Machine-learning estimates, not calculations

compound; symmetry; system; functional; remark; result
wurtzite GaN; -; V_Ga vacancy paired with a Be_i interstitial; estimated HSE06; shallow levels aren't counted; +1/0 level relative to the VBM 0.61 eV
alpha-quartz GeO2; P3121; complex of a N interstitial and a Ni_i interstitial; estimated HSE06; -; binding energy for N_i(0) + Ni_i(0) → N_i–Ni_i(0) 1.5 eV
crystalline InGaZnO4, with Ga and Zn ordered in rows; -; nearest-neighbor pair of Se in place of one O atom and Fe at a Zn site; ML-predicted HSE06; shallow levels aren't counted; transition level above valence band (+1/0) 2.14 eV
β-Si3N4; P63/m; Re_Si substitutional defect as a nearest neighbour of In on the Si sublattice; surrogate HSE06; -; association energy for In_Si(-1) + Re_Si(+2) → In_Si–Re_Si(+1) 1.23 eV
bixbyite In2O3; -; single Si atom replacing In as a nearest neighbour of the Mo-on-In substitution; ML-HSE06; shallow levels aren't counted; energy of the +4/+3 transition above the valence band top 1.52 eV
wurtzite AlN; -; substitutional Mn on the Al site immediately neighbouring La on the Al sublattice; ML-estimated HSE06; -; binding energy in the neutral charge state 0.36 eV
4H-SiC; P63mc; complex of substitutional P on the C sublattice and a Cu atom at an interstitial site; ML-HSE06; shallow levels aren't counted; charge transition level (+2/0) below the conduction band minimum 1.01 eV
polar orthorhombic HfO2; Pca21; complex of substitutional Mo on the Hf sublattice and Sr in place of one Hf atom; ML-estimated HSE06; -; binding energy (attraction positive) for Mo_Hf(-4) + Sr_Hf(-2) → Mo_Hf–Sr_Hf(-6) -0.92 eV
hexagonal BN; -; boron substituting for nitrogen paired with potassium on the boron site; ML-estimated HSE06; -; neutral complex dissociation energy 3.99 eV
diamond cubic Si; -; defect pair of substitutional silver and vanadium in an interstitial position; ML-HSE06; -; binding energy (positive if they attract) (Ag_Si(-1) + vanadium_i(+1) → Ag_Si–vanadium_i(0)) 1.85 eV
cubic diamond (C); -; nearest-neighbour pair of a single C interstitial and the Ni_i defect; estimated HSE06; -; fixed-charge binding energy (q = +1) 2.56 eV
θ-Al2O3; -; Sc occupying one Al site next to one W atom in place of a host Al atom; ML-HSE06; shallow levels aren't counted; ε(0/-1) referenced to the valence band edge 5.7 eV
quartz (SiO2); P3221; complex of an interstitial O atom and Se substituting for O at nearest-neighbour separation; ML-predicted HSE06; shallow levels aren't counted; distance of the 0/-2 level below the conduction band 2.63 eV
InGaAs2; -; interstitially diffusing Ru with charge 0, ordered zinc-blende; ML-predicted r2SCAN; -; rate-limiting migration barrier 0.62 eV
anatase TiO2; -; F_i defect immediately neighbouring Lu occupying one Ti site; ML-HSE06; -; binding energy with pair and constituents neutral 0.82 eV
bixbyite Sc2O3; -; nearest-neighbour pair of C at a site normally held by O and Te on the O sublattice; ML-estimated HSE06; -; stabilization energy of the pair in C_O(+1) + Te_O(0) → C_O–Te_O(+1) 1.85 eV
rhombohedral LaAlO3; -; complex of a K atom occupying an Al site and substitutional P on the La sublattice; surrogate HSE06; shallow levels aren't counted; position of the +4/+3 level above the VBM 0.19 eV
zinc blende SiGe; -; Co at an interstitial site adjacent to a vanadium dopant on a Ge site, chemically ordered alloy; estimated HSE06; shallow levels aren't counted; transition level above valence band (+2/0) 0.15 eV
hexagonal La2O3; -; C atom occupying an O site next to Y substituting for La; estimated HSE06; shallow levels aren't counted; transition level above valence band (0/-1) 3.24 eV
β-Ga2O3; -; nearest-neighbor pair of substitutional tellurium on the oxygen sublattice and a F_O substitution; ML-predicted HSE06; shallow levels aren't counted; ε(+5/+3) referenced to the valence band edge 0.6 eV
ZrO2; P42/nmc; interstitial Pd diffusion, tetragonal, charge 0; ML-estimated HSE06; -; migration enthalpy 1.29 eV
HfZrO4; Pc; Li on Zr's site next to P on O's site, an ordered alloy; ML-HSE06; shallow levels aren't counted; -2/-4 charge-state transition energy above the VBM 3.52 eV
tetragonal SrTiO3; -; K on Ti's site next to Si on Sr's site; surrogate HSE06; -; defect-pair binding energy for K_Ti(-3) + Si_Sr(+2) → K_Ti–Si_Sr(-1) 1.07 eV
zinc-blende GaAs; F-43m; Si on As's site next to interstitial C; surrogate HSE06; -; defect-pair binding energy for Si_As(-1) + C_i(+2) → Si_As–C_i(+1) 1.5 eV
hafnon (HfSiO4); -; Ga on Hf's site next to N on O's site; ML-predicted HSE06; -; binding energy evaluated at the conduction band's bottom -1.27 eV